# Estimates from a network trained on simulations for real and hypothetical materials

Compound & Symmetry & Case & Functional & Remark & Formation energy with the Fermi level at midgap [eV] \\
\hline
tetragonal SrAg2Se2 & I4/mmm, tetragonal & point defect H_i, at the defect's most favorable μ limit & ML-r2SCAN with HSE06 band edges & further charges may be stable & 1.61 \\
tetragonal Zn2OS & I-42d, tetragonal & point defect Al_Zn, at the defect's most favorable μ limit & ML-r2SCAN with HSE06 band edges & further charges may be stable & 0.55 \\
Ac8Pd9Se12 & I-42d & Pd vacancy, in the growth that favours it most & ML-r2SCAN+rVV10 with HSE06 band edges & further charges may be stable & 0.04 \\
orthorhombic Ca2MgO3 & Cmc21, orthorhombic & point defect F_O, at the defect's most favorable μ limit & ML-r2SCAN with HSE06 band edges & further charges may be stable & -0.91 \\
monoclinic SiSeS & P21/c, monoclinic & point defect H_i, at the defect's most favorable μ limit & ML-r2SCAN+rVV10 with HSE06 band edges & further charges may be stable & 1.84 \\
Mg3TeO6 & R-3 & C on O's site, in the growth that favours it most & ML-r2SCAN with HSE06 band edges & further charges may be stable & 7.20 \\
orthorhombic SrSi4O9 & Ima2, orthorhombic & point defect O_i, at the defect's most favorable μ limit & ML-r2SCAN with HSE06 band edges & further charges may be stable & 2.20 \\
cubic TiPdSi & F-43m, cubic & point defect H_i, at the defect's most favorable μ limit & ML-r2SCAN with HSE06 band edges & further charges may be stable & 1.44 \\